None of the values below was calculated or measured; each is a machine-learned estimate of what the named method would yield. Some random noise has been added.

[estimated HSE06] The pairing energy (neutral defects, positive if bound) for a Li_i-Al_Ge pair in germanium (Ge) is about 1.1 eV.
With exchange and correlation described by estimated HSE06, the complex binding energy (positive if bound) for neutral defects for a complex of a cobalt substitutional and a zinc substitutional in Si-I is 0.74 eV.
Using estimated HSE06, we find that the incremental interstitial binding energy for the defect in Si made by adding boron at an interstitial site to a cluster of two Ga substituted next to a vacancy (remark: all defects neutral) is 5.14 eV.
The estimated HSE06 value of the interstitial trapping energy for the complex formed when carbon at an interstitial site joins a vacancy decorated with three Mg on adjacent substitutional sites in diamond-cubic Ge (Fd-3m) (remark: all defects neutral) is 3.3 eV.
The entry for iron at an interstitial site held at the In2V complex in diamond cubic silicon (#227) (remark: all defects neutral) records the estimated HSE06 stepwise interstitial binding energy as 2.34 eV.
Question: For a fluorine–titanium defect pair (F_i–Ti_i) in diamond cubic silicon (Fd-3m, No. 227), what is the binding energy for neutral pair from neutral constituents (energy released on pairing) in estimated HSE06? Answer: 1.24 eV.
